AgNdCaS3 (space group Cmcm) by ML-r2SCAN+rVV10 → energy spacing of the two uppermost valence bands 0.017 eV
Bi2ScRb3S6 (space group C2/m) by ML-r2SCAN+rVV10 → energy spacing of the two uppermost valence bands 0.312 eV
CaNB12 (space group Fm-3m) by ML-r²SCAN → energy spacing of the two uppermost valence bands 0.237 eV
Nb6Hf3Nd2Si3O30 (space group Pa-3) by ML-r²SCAN → energy spacing of the two uppermost valence bands 0.000 eV